## CuB3P2Te2 (space group #115)
ML-HSE06 results
remark: without LO-TO splitting
highest-frequency Γ mode without LO–TO splitting: 732 cm⁻¹

## Li3SrSiO3N (space group P-1)
ML-r²SCANh results
remark: without LO-TO splitting
highest-frequency Γ mode without LO–TO splitting: 939 cm⁻¹